CaGa₂Ir₃ [P6/mmm, No. 191] / ML-r²SCAN / crystal binding energy relative to isolated atoms: 5.39 eV per atom
BaTmO2Cl [P2/m] / ML-r²SCAN + spin-orbit coupling / spin splitting ΔE_VB: 0.00 meV